Worth remembering: the iron samarium oxide Fe1.64Sm0.36O3 has an ML-estimated elastic constant C12 of 226 GPa.